Estimates for ideal, clean interfaces

[ML-r2SCAN+rVV10] tetragonal WSi2(001) deposited on cubic CdTe(110) (remark: this method failed a lab check: work of separation): work of separation = 0.9 J/m²
[ML-r2SCAN+rVV10] Al3Sc(111) on CaWO4(001) (scheelite structure) (remark: this method failed a lab check: a work of adhesion's change between two substrates): work of separation = 0.7 J/m²